Surrogate-model predictions

compound & system & functional & migration barrier [eV] \\
\hline
4H-silicon carbide & H–vacancy pair moving on the Si sublattice, +1 charge state & surrogate r²SCAN & 3.83 \\